| Compound | Space group | Case | Method | Remark | Result |
|---|---|---|---|---|---|
| CdNbO$_3$ (201) | Pnma | - | ML-GGA-PBEsol | - | electron work function 3.71 eV |
| Zr$_2$Fe$_3$Be | R$\bar{3}$m | neutral Be vacancy, Be-rich growth conditions | ML-r²SCAN | - | defect formation enthalpy ΔH$_f$ 2.27 eV |
| AuSbF | Fddd | - | ML-r²SCAN | - | modulus of rigidity (G) 10.5 GPa |
| NaSmO$_2$ | R$\bar{3}$m | - | ML-r²SCAN | - | isotropic average of the lattice thermal conductivity tensor at room temperature without isotopic disorder (phonon Boltzmann equation, r2SCAN meta-GGA) 5.8 W m⁻¹ K⁻¹ |
| Sc$_2$CuAl$_3$ | R$\bar{3}$m | - | ML-r²SCAN | - | ΔH$_f$ -0.51 eV/atom |
| Sr2Yb(BO3)2Cl | P21/m | (101) surface, from the bulk band edges | ML-r²SCAN | - | VBM depth below vacuum 5.54 eV |
| Cu(111)/YOF(0001) | - | - | ML-r2SCAN+rVV10 | this method failed a lab check | separation work 0.46 J m-2 |
| W$_5$Si$_3$(100)/BaAu$_2$O$_4$(112) interface | - | - | ML-r2SCAN+rVV10 with HSE06 band edges | this method failed a lab check | φ$_{Bn}$ 1.14 eV |
| MgAl$_2$C$_2$(0001) with a SiO$_2$(101) [P4$_1$2$_1$2] overlayer | - | - | ML-r2SCAN+rVV10 | this method failed a lab check | ideal work of separation (W$_{sep}$) 2.09 J m-2 |
| La4InGa | C2/m | - | ML-r²SCAN | - | K$_0$ 38.5 GPa |
| Ni$_2$In contact on 4H-SiC(000$\bar{1}$) | - | - | ML-r2SCAN with HSE06 band edges | this method failed a lab check | φ$_{Bn}$ 1.36 eV |
| ZnBe$_2$SeS$_2$ | Cmc2$_1$ | Be vacancy | ML-HSE06 | further charges may be stable | E(−1/0) - E$_{VBM}$ 0.88 eV |